Task: estimate the ML-r2SCAN+rVV10 shifted to the HSE06 gap result for Ba3Al2Se6 (C2/c).
Answer: RI (long-wavelength limit) 2.3

Task: estimate the ML-r2SCAN+rVV10 shifted to the HSE06 gap result for BaPr2ZnS5 (C2).
Answer: RI (long-wavelength limit) 2.5

Task: estimate the ML-r2SCAN+U shifted to the HSE06 gap result for triclinic Cs₂Cu₃F₁₀Ni (P1̄).
Answer: RI (long-wavelength limit) 1.54

Q: What does ML-r2SCAN+rVV10 shifted to the HSE06 gap give for trigonal CeLa₂S₆Tl₃ (P3̄m1)?
A: The RI (long-wavelength limit) is 2.3.

Task: estimate the ML-r2SCAN+rVV10 shifted to the HSE06 gap result for hexagonal BeInLa₃S₇ (P6₃).
Answer: RI (long-wavelength limit) 2.5

Q: What does ML-r2SCAN+U shifted to the HSE06 gap give for orthorhombic Cl₄FeK (Pnma)?
A: The RI (long-wavelength limit) is 1.7.

Task: estimate the ML-r2SCAN+rVV10 shifted to the HSE06 gap result for monoclinic H₃PbCBr (P2₁/c).
Answer: RI (long-wavelength limit) 2.1

Q: What does ML-r2SCAN+U shifted to the HSE06 gap give for orthorhombic CdFeInO₄ (Imma)?
A: The RI (long-wavelength limit) is 2.1.